Surrogate-model predictions

R-3m YOF (01-12) covered by I41/amd Sn (101)
functional: estimated r2SCAN+rVV10
remark: this method failed a lab check: work of separation
ideal work of separation: 0.6 J/m2

Pbcn W2C (010) covered by Fm-3m Cu (110)
functional: estimated r2SCAN+rVV10
ideal work of separation: 3.7 J/m2